Machine-learning estimates (not first-principles results)

[ML-r2SCAN with hybrid band edges] 4H-SiC covered by a-Sc₀.₇Nb₀.₃O₁.₈ (remark: a learned potential made the glass; this method failed a lab check): conduction band offset (CBO, Sc₀.₇Nb₀.₃O₁.₈ minus 4H-SiC) = 0.02 eV
[ML-RPBE] tetragonal Ni₃Ir₂P₃(001) (I4/mmm, No. 139): DFT (RPBE) adsorption energy for S* = -0.50 eV